Estimated by a model fitted to DFT

| crystal | functional | remark | work of separation [J/m²] |
|---|---|---|---|
| Nb(100) [Im3̄m]/Y₂Si₂O₇(010) [C2/m] stack | ML-estimated r2SCAN+rVV10 | this method failed a lab check: work of separation | 1.77 |
| Pt(111) on N-ended TaN(11−21) (ε-TaN structure) | ML-estimated r2SCAN+rVV10 | this method has passed no lab check, and failed one on pairs that react | 3.3 |
| Sr(111) coating on TiC(110) (rock salt type) | ML-estimated r2SCAN+rVV10 | this method has passed no lab check, and failed one on pairs that react | 2.41 |
| VIr₃(110) [Pm3̄m]/Pd(100) [Fm3̄m] stack | ML-estimated r2SCAN+rVV10 | - | 5.03 |